Surrogate-model predictions

With ML-HSE06, we obtain for C on Al's site next to Si on O's site in alpha-Al2O3 (R-3c) a pair binding energy for a Fermi level at the valence band's top of 0.24 eV.
Calculations on the nearest-neighbour configuration of Ag at a site normally held by Hf and In occupying one Hf site in monoclinic HfO2 with surrogate HSE06 yield a defect-pair binding energy for Ag_Hf(0) + In_Hf(-1) → Ag_Hf–In_Hf(-1) of 0.55 eV.